{"compound": "PdGeO4", "space_group": "C2/m", "system": "Gd on Pd's site", "method": "ML-r2SCAN+rVV10 with HSE06 band edges", "remark": "further charges may be stable; 4f levels left out", "(0/+) CTL above the VBM [eV]": 0.86}
{"compound": "Na2Mn2TiS6", "space_group": "C2221", "system": "Co on Mn's site", "method": "ML-r2SCAN+rVV10 with HSE06 band edges", "remark": "further charges may be stable", "(0/+) CTL above the VBM [eV]": 0.47}